{"compound": "Os(0001)/1L-antimonene contact", "method": "ML-r2SCAN+rVV10", "work of separation without relaxation [J/m2]": 1.8}